# Values estimated by a neural network for known or invented materials (not calculations)

Within an ML model of a dielectric-dependent hybrid+SOC, the Ca0.5Ba0.5HfO3–KTaO3 heterointerface on a (001) Ba0.5Ca0.5HfO3 substrate (remark: this method failed a lab check) is found to have a hole barrier from the first layer into the second of -0.47 eV.
Within ML-r2SCAN meta-GGA, rhombohedral Al2Zn2Si5Au (space group R32) is found to have an energy of formation of 0.04 eV per atom.
tetragonal BeCAs2 (space group I-42d) was studied in ML-HSE06 hybrid DFT, where its predicted band gap equals 1.20 eV.
Within ML-r2SCAN meta-GGA, a Be3Ir gate electrode on ZrO2, interfacial oxygen 4.5 nm⁻² (remark: a learned potential made the glass) is found to have a unrelaxed work of separation of 4.28 J/m².
Within ML-r2SCAN meta-GGA, triclinic ScTi4In5 (space group P-1) is found to have a plasma frequency of 2.18 eV.
Within ML-r2SCAN meta-GGA, MnNiPtIn (space group F-43m) is found to have a predicted band gap of 0.00 eV.
Within ML-r2SCAN meta-GGA, a Mo8P5/GaAs(110) stack is found to have an interface energy of 1.28 J/m².
Within ML-r2SCAN meta-GGA, cubic HfNi4Cd (space group F-43m) is found to have a plasma frequency of 3.30 eV.
A dilute Sr solute in Cu (space group Fm-3m) was studied in ML-r2SCAN meta-GGA, where its heat of solution from its element equals 2.96 eV.
the β-Al1.25In0.25Ga0.5O3–β-Al1.5In0.25Ga0.25O3 heterointerface on a (001) β-Al1.5In0.5O3 substrate was studied in an ML model of a dielectric-dependent hybrid+SOC (remark: this method failed a lab check), where its electron barrier from the first layer into the second equals 0.22 eV.
Within ML-r2SCAN meta-GGA, tetragonal La12AgAl3 (space group P4/mmm) is found to have an energy of formation of -0.18 eV per atom.
tetragonal CsBa2PuO5 (space group P4/nmm) was studied in ML-r2SCAN+U, where its hole mass equals 8.4 m_e.
Within ML-HSE06 hybrid DFT, Na2Ba2O3 (space group I213) is found to have an electronic permittivity of 3.37.
Within ML-r2SCAN+rVV10, amorphous Ga20As13Te67 (remark: a learned potential made the glass) is found to have a Young's modulus of 22.3 GPa.
orthorhombic CaAl2NiO5 (space group Immm) was studied in ML-r2SCAN+U (remark: without LO-TO splitting), where its top optical phonon equals 881 cm⁻¹.
Within ML-r2SCAN meta-GGA, triclinic NaAg4NbO5 (space group P-1) is found to have a mean electron mass of 0.76 electron masses.
Within ML-r2SCAN+rVV10, amorphous 73.7ZrO2–21.1ZnO–5.3Nb2O5 (mol%) (remark: a learned potential made the glass) is found to have a Young's modulus of 128 GPa.
monoclinic SrGa2I8 (space group C2/m) was studied in ML-HSE06 hybrid DFT, where its predicted band gap equals 3.09 eV.
an IrO2(110) [P4_2/mnm]/Sr4As2O(001) [I4/mmm] junction was studied in ML-r2SCAN+rVV10 (remark: this method failed a lab check), where its work of separation equals 2.00 J/m².
a Ta2Ni/Si(110) stack, with Sr segregated at the interface was studied in ML-r2SCAN meta-GGA, where its interface energy equals 0.28 J/m².
Within ML-HSE06 hybrid DFT, a tetragonal CsRb2GeF7(201) slab (space group P4/mbm) (from the bulk band edges) is found to have an ionization potential of 7.72 eV.
The (001) surface of Sm8Sb3S8 (space group C2/m) was studied in ML-r2SCAN meta-GGA, where its work function equals 4.33 eV.
a MnAs/SiGe(110) stack was studied in ML-r2SCAN with HSE06 band edges (remark: this method failed a lab check), where its electron barrier equals 0.64 eV.
Within an ML model of the study of a defect (r2SCAN, against HSE06's band edges), interstitial C in orthorhombic PbSm2ZrO7 (space group Pmm2) (remark: further charges may be stable) is found to have a defect's formation energy in mid-gap, under the growth that favours it of 2.55 eV.